Estimates for ideal, clean interfaces

{"formula": "Hf-terminated SrHfO3 (101) covered by Ca (001)", "xc": "surrogate r2SCAN+rVV10", "remark": "this method failed a lab check: a work of adhesion's change between two substrates", "reversible work per unit area to separate the interface into two free surfaces [J m⁻²]": 1.15}
{"formula": "orthorhombic Pd3Te2 (010) with an orthorhombic Y3Ge5 (011) overlayer", "xc": "surrogate r2SCAN+rVV10", "work per unit area to separate the interface into two free surfaces [J m⁻²]": 2.01}